ML-r²SCAN+rVV10 shifted to the HSE06 gap gives S16H12O2 (P21) an optical absorption edge at 1 μm⁻¹ (direct transitions only) of 3.56 eV.